{"compound": "Ca2CO4", "space_group": "#62", "method": "ML-r2SCAN shifted to the HSE06 gap", "predicted offset of the absorption onset above the band gap [eV]": 0.644}